Surrogate-model predictions

Task: estimate the surrogate r2SCAN+rVV10 result for Ti5Si4 (001) deposited on hexagonal C (0001).
Answer: W_sep 0.92 J/m^2

Q: What does surrogate r2SCAN+rVV10 give for Si (111) deposited on SrCO3 (100)?
A: The W_sep is 1.12 J/m^2.

Q: What does surrogate r2SCAN+rVV10 give for Pt2Ge3 (001) deposited on Ga2Te5 (100) (remark: this method failed a lab check: work of separation)?
A: The W_sep is 0.71 J/m^2.

Q: What does surrogate r2SCAN+rVV10 give for Fd-3m Ge(111) on Pnnm FeSe2(001)?
A: The W_sep is 1.36 J/m^2.

Task: estimate the surrogate r2SCAN+rVV10 result for Fm-3m InTe(100) on P42/mnm IrO2(110).
Answer: W_sep 1.86 J/m^2

Task: estimate the surrogate r2SCAN+rVV10 result for Pt2Ge3 (100) deposited on La2O2Te (101) (remark: this method failed a lab check: work of separation).
Answer: W_sep 1.15 J/m^2

Q: What does surrogate r2SCAN+rVV10 give for Pm-3m Sc3InN(110) on P6/mmm HfB2(10-11)?
A: The W_sep is 2.59 J/m^2.

Task: estimate the surrogate r2SCAN+rVV10 result for P63mc CdS(0001)B on F-43m InP(111)B.
Answer: W_sep 0.93 J/m^2

Task: estimate the surrogate r2SCAN+rVV10 result for Pd2Si (11-21) deposited on SrCu2O2 (100) (remark: this method failed a lab check: work of separation).
Answer: W_sep 1.62 J/m^2

Task: estimate the surrogate r2SCAN+rVV10 result for Im-3m Mo(110) on I41/amd Mo2N(101).
Answer: W_sep 5.02 J/m^2

Task: estimate the surrogate r2SCAN+rVV10 result for Cmcm ZrSi(010) on Pm-3n Mo3Ga(100).
Answer: W_sep 3.41 J/m^2

Task: estimate the surrogate r2SCAN+rVV10 result for Cr3C (011) deposited on rhombohedral Ga2O3 (01-12) (remark: this method failed a lab check: work of separation).
Answer: W_sep 3.1 J/m^2

Q: What does surrogate r2SCAN+rVV10 give for C2/c Cu6Sn5(001) on R-3c Zr3O(10-11)?
A: The W_sep is 2.91 J/m^2.

Q: What does surrogate r2SCAN+rVV10 give for VN (100) deposited on NbP (001)?
A: The W_sep is 3.34 J/m^2.

Task: estimate the surrogate r2SCAN+rVV10 result for P63/mmc Pm(0001) on Fm-3m TbTe(100).
Answer: W_sep 1.66 J/m^2

Q: What does surrogate r2SCAN+rVV10 give for Ni(111) on CaO(001) (rock salt structure) (remark: this method failed a lab check: a work of adhesion's change between two substrates)?
A: The W_sep is 1.07 J/m^2.

Q: What does surrogate r2SCAN+rVV10 give for SrSn (010) deposited on CuAu (001)?
A: The W_sep is 1.78 J/m^2.

Q: What does surrogate r2SCAN+rVV10 give for Ni3C (11-23) deposited on Nb5Te4 (100)?
A: The W_sep is 1.7 J/m^2.

Task: estimate the surrogate r2SCAN+rVV10 result for Pm (0001) deposited on TaSi2 (10-10).
Answer: W_sep 3.24 J/m^2

Q: What does surrogate r2SCAN+rVV10 give for TiSi2 (001) [Fddd] deposited on SnS2 (0001) (remark: this method failed a lab check: work of separation)?
A: The W_sep is 1.81 J/m^2.

Q: What does surrogate r2SCAN+rVV10 give for ErMg (110) deposited on NbRh3 (111)?
A: The W_sep is 3.74 J/m^2.

Q: What does surrogate r2SCAN+rVV10 give for Cmc21 WP2(021) on Pm-3m HoHg(100)?
A: The W_sep is 3.46 J/m^2.

Task: estimate the surrogate r2SCAN+rVV10 result for LaOBr (001) deposited on KF (100).
Answer: W_sep 0.15 J/m^2

Task: estimate the surrogate r2SCAN+rVV10 result for Pbam PbZrO3(100) on P-43m Cu3TaTe4(110).
Answer: W_sep 0.53 J/m^2